| crystal | symmetry | theory | remark | result |
|---|---|---|---|---|
| monolayer arsenene in contact with Bi(0001) | - | ML-r2SCAN+rVV10 with HSE06 band edges | this method failed a lab check | electron barrier 0.5 eV |
| Ti6C5 | P-3m1 | ML-DFT (r2SCAN) | - | plasma frequency 2.7 eV |
| amorphous SiSrTaON (29.5 at.% Si, 6.1 at.% Sr, 2.7 at.% Ta, 41.3 at.% O and 20.4 at.% N) | - | ML-hybrid DFT (HSE06) | a learned potential made the glass | estimated gap with tail states 3.9 eV |
| amorphous hafnium yttrium silicon oxide (Y/(Hf+Y+Si) = 0.23, Si/(Hf+Y+Si) = 0.14) | - | ML-r2SCAN+rVV10 | a learned potential made the glass | formation energy -3.7 eV/atom |